According to ML-r²SCAN with HSE06 band edges, the interface between VFe and AlN(0001) (remark: this method failed a lab check) has an electron barrier of 2.67 eV.
According to ML-r²SCAN with HSE06 band edges, HfSn on AlAs(001) (remark: this method failed a lab check) has an electron barrier of 0.71 eV.
According to ML-r²SCAN with HSE06 band edges, the interface between Nb₃Sb and SiGe(100) (remark: this method failed a lab check) has an electron barrier of 0.57 eV.
According to ML-r²SCAN with HSE06 band edges, the interface between Zr₆FeAl₂ and Si(100), with interfacial As (remark: this method failed a lab check) has an electron barrier of 0.27 eV.
At the ML-r²SCAN with HSE06 band edges level, the interface between ScPd and AlGaSb₂(110) (remark: this method failed a lab check) shows an electron barrier of 0.30 eV.
According to ML-r²SCAN with HSE06 band edges, the interface between Sc₃Si₅ and diamond(100) (remark: this method failed a lab check) has an electron barrier of 4.15 eV.
At the ML-r²SCAN with HSE06 band edges level, the interface between LaSe and diamond(110) (remark: this method failed a lab check) shows an electron barrier of 3.93 eV.
At the ML-r²SCAN with HSE06 band edges level, the interface between RhGe and β-Ga₂O₃(2̄01) (remark: this method failed a lab check) shows an electron barrier of 0.59 eV.
At the ML-r²SCAN with HSE06 band edges level, Zr3In on BAs(110) (remark: this method failed a lab check) shows an electron barrier of 1.32 eV.
At the ML-r²SCAN with HSE06 band edges level, the interface between NbH₂ and Si(110), with interfacial N (remark: this method failed a lab check) shows an electron barrier of 0.37 eV.
At the ML-r²SCAN with HSE06 band edges level, the interface between Y₃Au₂ and AlGaSb₂(001) (remark: this method failed a lab check) shows an electron barrier of 0.21 eV.
At the ML-r²SCAN with HSE06 band edges level, Au3Cu on GaAs(001) (remark: this method failed a lab check) shows an electron barrier of 0.78 eV.
At the ML-r²SCAN with HSE06 band edges level, the interface between V₃Rh and ZnS(110) (remark: this method failed a lab check) shows an electron barrier of 1.18 eV.
At the ML-r²SCAN with HSE06 band edges level, the interface between Ga and O-terminated diamond(100) (remark: this method failed a lab check) shows an electron barrier of 3.70 eV.
At the ML-r²SCAN with HSE06 band edges level, Zr2Rh on Ga2AsSb(001) (remark: this method failed a lab check) shows an electron barrier of -0.01 eV.
At the ML-r²SCAN with HSE06 band edges level, the interface between Sc₅Sn₃ and 6H-SiC(0001̄) (remark: this method failed a lab check) shows an electron barrier of 0.80 eV.
According to ML-r²SCAN with HSE06 band edges, the interface between NbPtSi and GaAs(100) (remark: this method failed a lab check) has an electron barrier of 0.71 eV.
At the ML-r²SCAN with HSE06 band edges level, the interface between Ca₅Si₃ and SiGe(110) (remark: this method failed a lab check) shows an electron barrier of 0.75 eV.
At the ML-r²SCAN with HSE06 band edges level, the interface between ScNi₂ and GaSb(100) (remark: this method failed a lab check) shows an electron barrier of 0.22 eV.
At the ML-r²SCAN with HSE06 band edges level, the interface between Mo₃P and c-BN(001) (remark: this method failed a lab check) shows an electron barrier of 3.41 eV.
According to ML-r²SCAN with HSE06 band edges, the interface between Rh₂Sn and O-terminated diamond(110) (remark: this method failed a lab check) has an electron barrier of 3.54 eV.
According to ML-r²SCAN with HSE06 band edges, the interface between NbRh₃ and diamond(111) (remark: this method failed a lab check) has an electron barrier of 4.24 eV.
According to ML-r²SCAN with HSE06 band edges, the interface between RhSb and ZnSe(001) (remark: this method failed a lab check) has an electron barrier of 1.39 eV.
According to ML-r²SCAN with HSE06 band edges, NiSb2 on Cd2SeTe(110) (remark: this method failed a lab check) has an electron barrier of 0.19 eV.